Formula  Space group  System  Theory  Remark  Result
Ga₃SnGePd₉  Immm, orthorhombic  -  ML-DFT (PBEsol)  -  resistivity ρ at 300 K 17.5 micro-ohm cm
Sr₂Pt₄ZnSb₃  P4̄m2, tetragonal  (1 0 2) slab  ML-r2SCAN meta-GGA  -  surface formation energy 0.75 J/m^2
Cd0.0625Mg0.9375S/AlP on GaAs0.75P0.25(001)  -  -  ML-HSE06 + SOC  this method failed a lab check  CBO (AlP − Cd₀.₀₆₂₅Mg₀.₉₃₇₅S) -0.54 eV
non-crystalline zirconium silicon strontium oxide (Si/(Zr+Si+Sr) = 0.27, Sr/(Zr+Si+Sr) = 0.07)  -  -  ML-r2SCAN with HSE06's shift  a learned potential made the glass; this method failed a lab check  predicted Tauc gap 5.35 eV
Fr₂MnTiS₄  Fddd, orthorhombic  -  ML-G0W0 with spin-orbit coupling  -  predicted bandgap 3.33 eV
RbInTe₂O₈  P1̄, triclinic  T/K = 300  ML-r2SCAN meta-GGA  -  lattice thermal conductivity κ_pure of isotopically pure material 2.47 W/m-K
Rh(001) bonded to SnO₂(100)  -  -  ML-r2SCAN+rVV10 with HSE06 band edges  -  Schottky barrier height for electrons 0.13 eV
Ta₄Nb₈Fe₃Ni₃O₃₆  P2₁, monoclinic  -  ML-r2SCAN+U  -  valence-band hole effective mass 43 m₀
amorphous Zn47In25Mo15Si13 oxide  -  -  ML-r2SCAN meta-GGA  a learned potential made the glass  low-frequency dielectric constant 13.4
Y7ScCuNi10  P21/m  -  ML-r2SCAN meta-GGA  -  intraband plasma frequency 2.68 eV
SrLa₃Al₂Ta₂O₁₂  P1, triclinic  neutral O vacancy (VO), O-rich  ML-r2SCAN meta-GGA  -  ΔEf 6.20 eV
Pd₅In₃ in contact with CdS(0001)  -  -  ML-r2SCAN meta-GGA  -  interfacial energy σ 0.76 J/m^2
PdSb  P63/mmc  (10-12) surface  ML-r2SCAN meta-GGA  -  work function Φ 4.68 eV
NiZn on AlAs(001)  -  -  ML-r2SCAN with HSE06 band edges  this method failed a lab check  Schottky barrier height for electrons 0.88 eV
SrGe₀.₂₅Zr₀.₇₅O₃–SrSnO₃ heterointerface on a (001) CaSnO₃ substrate  -  -  an ML model of a dielectric-dependent hybrid + SOC  this method failed a lab check  CBO (SrSnO₃ − SrZr₀.₇₅Ge₀.₂₅O₃) -1.85 eV
RbLaF₄  P2₁/m, monoclinic  -  ML-r2SCAN meta-GGA  -  modulus of elasticity in shear 21.3 GPa
Al0.5Ga0.5As0.0625Sb0.9375/Al0.6875Ga0.3125Sb on GaSb(001)  -  -  ML-HSE06 + SOC  this method failed a lab check  CBO (Al₀.₆₈₇₅Ga₀.₃₁₂₅Sb − Al₀.₅Ga₀.₅As₀.₀₆₂₅Sb₀.₉₃₇₅) 0.09 eV
PbHf0.75Sn0.25O3/BaZrO3 on NaTaO3(001)  -  -  an ML model of a dielectric-dependent hybrid + SOC  this method failed a lab check  VBO (PbHf₀.₇₅Sn₀.₂₅O₃ − BaZrO₃) 1.05 eV
rock-salt erbium monoarsenide  -  -  ML-r2SCAN meta-GGA  -  resistivity ρ at 300 K 25.3 micro-ohm cm
Ba(BrO3)2·H2O  C2/c  (20-1) surface  ML-r2SCAN meta-GGA  -  valence band maximum below the vacuum level 7.33 eV
C15 NdPt₂(110)/cubic TaN(100) interface  -  -  ML-r2SCAN+rVV10  this method failed a lab check  interface separation energy 2.41 J/m^2
non-crystalline Te-Se-As (40 at.% Se and 19 at.% As, balance Te)  -  -  ML-r2SCAN+rVV10  a learned potential made the glass  mass density 5.04 g/cm3
Cd₇Sn(BO₃)₆  R3̄, rhombohedral  (011̄2) slab  ML-r2SCAN meta-GGA  -  surface formation energy 0.91 J/m^2
Tb₆CoBi₂  P6̄2m, hexagonal  -  ML-r2SCAN meta-GGA  -  modulus of elasticity in shear 31.9 GPa